Rough figures, taken from calculations and perturbed at random

We ran approximate HSE06 on the Al_Zr-Mg_Zr pair in m-ZrO2 (remark: the host may rearrange around Al_Zr–Mg_Zr(-1)) and found that its ε(-1/-3) referenced to the valence band edge is 1.42 eV.